ML-r2SCAN+rVV10 with HSE06 band edges predicts that P-4m2 InGaAs2(001) [zincblende (100)] on I4/mmm SnF4(001) has a valence offset (film less substrate) of 5.5 eV.